Surrogate-model predictions

When a monoclinic niobium diantimonide (10-1)/monoclinic zinc metasilicate (100) stack is calculated with ML-estimated r2SCAN+rVV10 (remark: this method failed a lab check: work of separation), the interface separation energy is 0.59 J/m2.

When a cubic neodymium monotelluride (100)/tetragonal CoPt (100) stack is calculated with ML-estimated r2SCAN+rVV10, the interface separation energy is 2.73 J/m2.

When I4122 CdAs2(100) on P63/m LaBr3(10-10) is calculated with ML-estimated r2SCAN+rVV10, the interface separation energy is 0.62 J/m2.

We ran ML-estimated r2SCAN+rVV10 on AgMg(110) on SnO2-ended BaSnO3(001) (cubic perovskite structure) (remark: this method failed a lab check: a work of adhesion's change between two substrates) and found that its work of interfacial separation per unit area is 2.07 J/m2.

When a rhombohedral Ti8C5 (01-12)/cubic lanthanum (100) stack is calculated with ML-estimated r2SCAN+rVV10, the interface separation energy is 1.99 J/m2.

We ran ML-estimated r2SCAN+rVV10 on a hexagonal Ta5N6 (0001)/cubic cobalt (100) stack and found that its interface separation energy is 2.78 J/m2.

We ran ML-estimated r2SCAN+rVV10 on a cubic zirconium carbide (100)/tetragonal platinum(II) sulfide (110) stack (remark: this method failed a lab check: work of separation) and found that its interface separation energy is 1.74 J/m2.

We ran ML-estimated r2SCAN+rVV10 on Cu3Au (111)/B-terminated aluminium diboride-type aluminum diboride (0001) (remark: this method has passed no lab check, and failed one on pairs that react) and found that its work of interfacial separation per unit area is 2.77 J/m2.

When a rhombohedral SrNiF6 (11-20)/cubic strontium sulfide (100) stack is calculated with ML-estimated r2SCAN+rVV10, the interface separation energy is 1.06 J/m2.

We ran ML-estimated r2SCAN+rVV10 on AgMg (110)/MnP-type platinum silicide (111) (remark: this method has passed no lab check, and failed one on pairs that react) and found that its work of interfacial separation per unit area is 2.32 J/m2.

When a cubic aluminum (111)/orthorhombic YGe (010) stack is calculated with ML-estimated r2SCAN+rVV10, the interface separation energy is 1.82 J/m2.

When P-3m1 Sc2C(01-11) on I4/mmm In(101) is calculated with ML-estimated r2SCAN+rVV10, the interface separation energy is 1.74 J/m2.